| crystal | space group | method | bulk modulus [GPa] |
|---|---|---|---|
| PdSi4O9N2 | P-1, triclinic | ML-r2SCAN+rVV10 | 36 |